ML estimates for materials that may not exist (not simulated directly):

When Ta3Cr8Ga (P3m1) is calculated with ML-r²SCAN, the rms electron group velocity at EF is 2.7 ×10⁵ m/s.
We ran ML-r²SCAN on Sr₂Mg₃Al (R3̄m) and found that its rms electron group velocity at EF is 5.4 ×10⁵ m/s.